# Neural-network predictions for materials that may not exist

Crystal; Functional; Contact potential [eV]
hexagonal Ti2GaC (0001)/orthorhombic CrB (111) stack; ML-r²SCAN+rVV10; -0.35